Approximate values from a learned model for possibly hypothetical materials (not first-principles results).

We ran ML-r2SCAN on barium metavanadate (space group Pnma) and found that its effective mass of electrons is 6.3 m₀.
When F-43m InP(110) on I-42m Cu2HgGeS4(110) is calculated with ML-r2SCAN+rVV10 with HSE06 band edges, the valence band step from Cu2HgGeS4 to InP is -0.02 eV.
We ran ML-r2SCAN with HSE06 band edges on the interface between VZn3 and O-terminated diamond (001) (remark: this method failed a lab check) and found that its Schottky barrier to the conduction band is 3.21 eV.
We ran ML-r2SCAN on the (100) surface of tristrontium phosphate (space group P-1) and found that its valence band maximum below the vacuum level is 6.15 eV.